Surrogate-model predictions

## β-Ga2O3, complex of C substituting for O and a Fe interstitial
estimated HSE06 results
binding energy of the pair in charge state +4: -0.42 eV

## cubic Y2O3 (space group Ia-3), Si atom occupying an Y site beside B on the Y site
estimated HSE06 results
binding energy (positive if they attract) (between neutral defects): 1.07 eV

## 2H-MoS2 (space group P63/mmc), Al-on-Mo substitution and Ti on the Mo sublattice on neighbouring sites
surrogate HSE06 results
equilibrium binding energy at mid-gap: -0.33 eV

## InGaZnO4 (space group P2/m), K_Ga-Sb_In complex, an ordered alloy
ML-estimated HSE06 results
binding energy with the Fermi level at mid-gap: 1.27 eV

## HfZrO4 (space group Pc), 1NN complex of S at a site normally held by O with the Zr monovacancy, an ordered alloy
surrogate HSE06 results
binding energy (positive if they attract) (S_O(+2) + v_Zr(0) → S_O–v_Zr(+2)): 6.5 eV

## CaF2 (space group Fm-3m), missing Ca atom beside substitutional As on the F sublattice
ML-estimated HSE06 results
binding energy (positive if they attract) (As_F(-2) + v_Ca(-2) → As_F–v_Ca(-4)): -0.67 eV

## wurtzite AlN (space group P63mc), Mn occupying one Al site directly beside one Zn atom in place of a host Al atom
ML-estimated HSE06 results
binding energy for Mn_Al(+1) + Zn_Al(-1) → Mn_Al–Zn_Al(0): 0.71 eV

## zinc-blende BN, F occupying one N site next to a vacancy left by a missing N atom
estimated HSE06 results
pair binding energy at total charge +3: -1.22 eV

## ZB GaAs, Br atom occupying an As site next to interstitial C
surrogate HSE06 results
complex binding energy with E_F at the valence band's top: 0.19 eV

## 4H-SiC (space group P63mc), Pt in place of one Si atom beside Ga replacing a Si atom
ML-estimated HSE06 results
binding energy (positive if they attract) (between neutral defects): 0.66 eV

## rutile TiO2, Ba replacing a Ti atom next to a H_i interstitial
ML-HSE06 results
complex binding energy for total charge -1: 0.19 eV

## wurtzite BeO, Te-on-O substitution paired with the F_i defect at nearest-neighbour distance
surrogate HSE06 results
binding energy (positive if they attract) (Te_O(+2) + F_i(0) → Te_O–F_i(+2)): 2.92 eV

## c-In2O3, As_In substitutional defect and N occupying one O site on neighbouring sites
ML-predicted HSE06 results
energy lowering upon pairing, As_In(+2) + N_O(+3) → As_In–N_O(+5): -0.79 eV

## germanium, Se on Ge's site next to interstitial Na
surrogate HSE06 results
stabilization energy of the pair in Se_Ge(+2) + Na_i(+1) → Se_Ge–Na_i(+3): -0.55 eV

## monoclinic HfO2, first-neighbour pair formed by P substituting for O and the Ni_i defect
ML-predicted HSE06 results
energy gain upon P_O(+3) + Ni_i(+2) → P_O–Ni_i(+5): -0.19 eV

## CuAu-type InGaAs2, single As vacancy in the first coordination shell of Zr substituting for Ga, an ordered alloy
ML-HSE06 results
complex binding energy for total charge +1: 0.12 eV